- calciotantite (CaTa<sub>4</sub>O<sub>11</sub>): ML-r²SCAN static dielectric constant ε<sub>0</sub> 40.0
- P21/m TiS3(001) on Fm-3m Mg2Ge(111): ML-r2SCAN+rVV10 with HSE06 band edges valence band discontinuity ΔE<sub>v</sub> (positive if higher in TiS<sub>3</sub>) -0.67 eV
- KV2NiO6 [P21/c], (12-1) surface: ML-r²SCAN E<sub>surf</sub> 0.53 J/m²
- C3H5LiOW2 [P21/c]: ML-r2SCAN+rVV10 hole effective mass 1.92 m0